Compound  Symmetry  System  Theory  Remark  Result
NiRhRuV  Pm-3m, no. 221  -  ML-r2SCAN  -  electron-phonon resistivity at 300 K 12 micro-ohm cm
Ru$_2$B$_3$/H-terminated diamond(100) Schottky contact  -  -  ML-r²SCAN with HSE06 band edges  this method failed a lab check  n-type Schottky barrier height 4.8 eV
F$_5$SrZn  Immm, no. 71  -  ML-HSE06  -  estimated E$_{gap}$ 0.5 eV
CuDyRh  Imma, no. 74  -  ML-r2SCAN  4f levels left out  estimated E$_{gap}$ 0.0 eV
Li$_7$SbSe$_2$(211)  I4/mmm, no. 139  -  ML-r²SCAN+rVV10  -  E$_{surf}$ 0.5 J m⁻²
PtGe$_2$/GaN(10-10) Schottky contact  -  -  ML-r²SCAN with HSE06 band edges  this method failed a lab check  n-type Schottky barrier height 1.1 eV
B$_4$CaO$_{10}$Sb$_2$  P-1, no. 2  -  ML-r2SCAN  -  hole mass 3 m_e
Li$_3$NaS$_2$  P2$_1$/m, no. 11  antisite sodium on the lithium sublattice (Na$_{\mathrm{Li}}$), at the defect's most favorable μ limit  ML-r²SCAN+rVV10 with HSE06 band edges  further charges may be stable  E$_{form}$ (E$_F$ at midgap) 0.2 eV
Ag$_2$GeSe$_4$Sr(010)  I222, no. 23  -  ML-r2SCAN  -  ionisation energy 5.3 eV
KLi$_2$P$_2$Y  P-3m1, no. 164  -  ML-r²SCAN+rVV10  -  electron effective mass m* 0.6 m_e
C4H4CdAs6O4  C2/c  -  ML-r²SCAN+rVV10  -  hole mass 2.5 m_e
Ge$_2$PtSr$_2$  Immm, no. 71  -  ML-r2SCAN  -  free-carrier plasma frequency 3.4 eV
CoGa$_2$Te$_4$  I4/m, no. 87  temperature: 300  ML-r²SCAN+rVV10  -  average LTC at 300 K excluding isotope scattering, from r2SCAN Boltzmann transport calculations 6 W m-1 K-1
C$_3$Nb$_7$(001)  Pnma, no. 62  -  ML-r2SCAN  -  r2SCAN E$_{ad}$(OH) -2.5 eV
ScNi9Sn2  P4/mmm  -  ML-r2SCAN  -  ΔH$_f$ -0.2 eV/atom
AlSiS3  P-31m  (0001) surface, from the bulk band edges  ML-HSE06  -  ionisation energy 6.8 eV
Cs$_2$F$_6$Os  P-3m1, no. 164  -  ML-r2SCAN  -  elastic shear modulus 12 GPa
CCo$_2$NiZn  P4/mmm, no. 123  -  ML-r2SCAN  -  elastic shear modulus 97 GPa
monolayer MoS$_2$/Pt(110) interface  -  -  ML-r²SCAN+rVV10  -  rigid work of separation 1.7 J m⁻²
CuMgV2O7  C2  -  ML-r2SCAN  without LO-TO splitting  maximum zone-center phonon frequency (no LO-TO splitting) 960 cm-1
junction between Zn$_x$Cd$_{1-x}$Te (x = 0.8125) and Zn$_{0.375}$Mg$_{0.625}$S$_{0.4375}$Se$_{0.5625}$ grown on GaAs(110)  -  -  ML-HSE06 + SOC  this method failed a lab check  barrier height for holes going from Zn$_{0.8125}$Cd$_{0.1875}$Te to Zn$_{0.375}$Mg$_{0.625}$S$_{0.4375}$Se$_{0.5625}$ 2.1 eV
Os$_4$RhSc$_2$Ta(10-11)  R-3m, no. 166  -  ML-r2SCAN  -  E$_{surf}$ 2.8 J m⁻²
NbRu(101)/NdGa$_2$(0001) junction  -  -  ML-r²SCAN+rVV10  this method failed a lab check  work of interfacial separation 3.4 J m⁻²
InO$_8$PuSc$_2$  Cmmm, no. 65  antisite plutonium on the indium sublattice (Pu$_{\mathrm{In}}$)  ML-DD-RSH-CAM  further charges may be stable  acceptor level (0/−) above E$_v$ 3.0 eV
amorphous Zr85P9Fe6 oxide  -  -  ML-r2SCAN  a learned potential made the glass  low-frequency dielectric constant 21
B$_7$Co$_6$IrN$_{10}$Nd$_9$Y  I-4, no. 82  -  ML-r2SCAN  -  ΔH$_f$ -1.1 eV/atom
Cu2CdGeTe2S2  C2  P on Ge's site  ML-r²SCAN with HSE06 band edges  further charges may be stable  donor level (+/0) above E$_v$ 0.9 eV
La$_9$Nb$_8$Si$_8$  P2$_1$, no. 4  -  ML-r2SCAN  -  free-carrier plasma frequency 1.3 eV
amorphous (SiO$_2$)$_{0.83}$(SrO)$_{0.17}$  -  -  ML-r2SCAN  a learned potential made the glass  formation energy -3.0 eV/atom
MoNi4 on H-terminated diamond(110)  -  -  ML-r2SCAN  -  interfacial energy 1.5 J m⁻²
Mo(110) contact to Te(10-10)  -  -  ML-r²SCAN+rVV10 with HSE06 band edges  this method failed a lab check  n-type Schottky barrier height 0.3 eV
O$_{12}$TiYb$_4$Zr$_3$(10-1)  P-1, no. 2  -  ML-r2SCAN  -  fluorine adsorption energy calculated with the r²SCAN functional -2.9 eV